Within ML-r2SCAN, LuPdSn in P-62m is found to have an electrical resistivity at 300 K of 32 μΩ·cm.
Within ML-r2SCAN, HfSi on top of a-Al2O3 (remark: a learned potential made the glass; this method failed a lab check) is found to have an EWF of 3.7 eV.
a-TiO2-HfO2-Nb2O5-Y2O3 (molar ratio 42.7:35.4:12.2:9.8) was studied in ML-r2SCAN (remark: a learned potential made the glass), where its low-frequency dielectric constant equals 23.
Within ML-r2SCAN, ErAu2 in contact with Si(110) is found to have an areal energy density of the interface of 0.8 J/m^2.